# Approximate values from a learned model for materials that may not exist

* largely disordered PtZr on amorphous SiO2: ML-r2SCAN (remark: a learned potential made the glass; this method failed a lab check) Φ_m,eff 3.63 eV
* Lu3Zr on amorphous SiO2: ML-r2SCAN (remark: a learned potential made the glass; this method failed a lab check) Φ_m,eff 3.33 eV
* NiSi3 on top of amorphous Al2O3: ML-r2SCAN (remark: a learned potential made the glass; this method failed a lab check) Φ_m,eff 4.06 eV
* crystalline Re3Cr on amorphous HfO2 with 7 O/nm² between them: ML-r2SCAN (remark: a learned potential made the glass; this method failed a lab check) Φ_m,eff 4.83 eV